Estimates, from a fitted model

# ML-estimated fundamental band gap [eV]
Hg2.85Mg0.15SeTe2 = 0.22
Ti0.8Sn0.2CdO3 = 3.46
AgCdSCl = 2.44
Dy4O4S4Ti = 0.96
BO3Pr = 5.76
Cu0.94Au0.06BS2 = 3.45
In10H9SeNO = 1.53
Ge2K2Se8Zn3 = 2.31